{"formula": "AgGaSeS", "sg": "Cc", "xc": "ML-r2SCAN", "r2SCAN gap without the coupling [eV]": 1.2}